Output of a DFT surrogate for known or invented materials:

[ML-r²SCAN] Sc2PdGe2 (space group C2/c, no. 15): volume-normalized absorption cross section of a small nanosphere in water (400–700 nm) = 14 μm²/μm³
[ML-r²SCAN] CaPt6Ga (space group P4/mmm, no. 123): volume-normalized absorption cross section of a small nanosphere in water (400–700 nm) = 12 μm²/μm³
[ML-r²SCAN] Ba3Ni7In2 (space group R-3m, no. 166): volume-normalized absorption cross section of a small nanosphere in water (400–700 nm) = 19 μm²/μm³
[ML-r²SCAN] HfPtSbAs (space group R-3m, no. 166): volume-normalized absorption cross section of a small nanosphere in water (400–700 nm) = 15 μm²/μm³
[ML-r²SCAN] Zr4WCo (space group P4/mmm, no. 123): volume-normalized absorption cross section of a small nanosphere in water (400–700 nm) = 13 μm²/μm³
[ML-r²SCAN] Y2NiZn2 (space group Pm): volume-normalized absorption cross section of a small nanosphere in water (400–700 nm) = 21 μm²/μm³
[ML-r²SCAN] Ta2VN2 (space group C2/c, no. 15): volume-normalized absorption cross section of a small nanosphere in water (400–700 nm) = 13 μm²/μm³
[ML-r²SCAN] Sc2PtTiAl4 (space group Amm2, no. 38): volume-normalized absorption cross section of a small nanosphere in water (400–700 nm) = 17 μm²/μm³
[ML-r²SCAN] ScMnNi4 (space group F-43m): volume-normalized absorption cross section of a small nanosphere in water (400–700 nm) = 17 μm²/μm³
[ML-r²SCAN] Mn4NiGe (space group P4/mcc, no. 124): volume-normalized absorption cross section of a small nanosphere in water (400–700 nm) = 14 μm²/μm³
[ML-r²SCAN] DyCuTa (space group P63/mmc, no. 194): volume-normalized absorption cross section of a small nanosphere in water (400–700 nm) = 15 μm²/μm³
[ML-r²SCAN] Au6Bi5 (space group Cmmm, no. 65): volume-normalized absorption cross section of a small nanosphere in water (400–700 nm) = 12 μm²/μm³